- Hf$_9$Ti$_5$AgPt$_{14}$ in P-31m, trigonal: ML-r2SCAN meta-GGA modulus of elasticity in shear 53 GPa
- La6Sm2YRh3 in P2/m: ML-r2SCAN meta-GGA modulus of elasticity in shear 15 GPa
- Ga$_2$OF$_4$ in Cmce, orthorhombic: ML-DFT (PBEsol) modulus of elasticity in shear 50 GPa
- Be$_4$CrB$_7$O$_{16}$ in P3, trigonal: ML-r²SCAN+U modulus of elasticity in shear 150 GPa